Task: estimate the ML-r2SCAN+rVV10 result for P21 HfZrO4(001) [ferroelectric hafnia (100)] on P42/mnm MgF2(110) (remark: this method failed a lab check).
Answer: work of separation 1.26 J/m²

Task: estimate the ML-r2SCAN+rVV10 result for strontium germanate (10-1) (C2/c) covered by LaRu2(100) (Fd-3m) (remark: this method failed a lab check).
Answer: work of separation 1.53 J/m²

Task: estimate the ML-r2SCAN+rVV10 result for ferric oxide (01-12) (R-3c) covered by calcium telluride (100) (Fm-3m) (remark: this method failed a lab check).
Answer: work of separation 0.82 J/m²

Task: estimate the ML-r2SCAN+rVV10 result for titanium nitride (100) (Fm-3m) covered by lithium(111) (Im-3m) (remark: this method failed a lab check).
Answer: work of separation 1.44 J/m²

Q: What does ML-r2SCAN+rVV10 give for silicon(111) (Fd-3m) covered by Nb2AlC(0001) (P6_3/mmc) (remark: this method failed a lab check)?
A: The work of separation is 4.03 J/m².

Q: What does ML-r2SCAN+rVV10 give for P-3m1 ZrTe2(0001) on P63mc ZnS(10-10) [4H polytype] (remark: this method failed a lab check)?
A: The work of separation is 0.29 J/m².

Task: estimate the ML-r2SCAN+rVV10 result for SrMg2As2(0001) (P-3m1) covered by Ca3PN(100) (Pm-3m) (remark: this method failed a lab check).
Answer: work of separation 1.31 J/m²

Task: estimate the ML-r2SCAN+rVV10 result for MgBe2N2(10-11) (P-3m1) covered by calcium fluoride (110) (Fm-3m) (remark: this method failed a lab check).
Answer: work of separation 0.75 J/m²

Task: estimate the ML-r2SCAN+rVV10 result for barium titanate (100) (P4mm) covered by copper(100) (Fm-3m), lattice match 2 (remark: this method failed a lab check).
Answer: work of separation 1.39 J/m²

Task: estimate the ML-r2SCAN+rVV10 result for zinc chromite (100) (Fd-3m) covered by potassium fluoride (100) (Fm-3m), lattice match 2 (remark: this method failed a lab check).
Answer: work of separation 0.86 J/m²

Q: What does ML-r2SCAN+rVV10 give for magnesium scandium sulfide (100) (Fd-3m) covered by thulium oxyiodide (001) (P4/nmm) (remark: this method failed a lab check)?
A: The work of separation is 0.19 J/m².

Task: estimate the ML-r2SCAN+rVV10 result for boron nitride (0001) (P6_3/mmc) covered by hafnium silicate (100) (I4_1/amd) (remark: this method failed a lab check).
Answer: work of separation 0.34 J/m²

Q: What does ML-r2SCAN+rVV10 give for Cmcm YGe(001) on Ibam SiS2(100) (remark: this method failed a lab check)?
A: The work of separation is 0.42 J/m².

Q: What does ML-r2SCAN+rVV10 give for barium titanate (11-20) (R3m) covered by magnesium germanium phosphide (101) (I-42d) (remark: this method failed a lab check)?
A: The work of separation is 1.07 J/m².

Task: estimate the ML-r2SCAN+rVV10 result for Na2HgO2(001) (I4/mmm) covered by Al2Ge2O7(100) (C2/c) (remark: this method failed a lab check).
Answer: work of separation 0.69 J/m²

Q: What does ML-r2SCAN+rVV10 give for P42/mnm MgF2(101) on P4/nmm LiOH(001) (remark: this method failed a lab check)?
A: The work of separation is 0.33 J/m².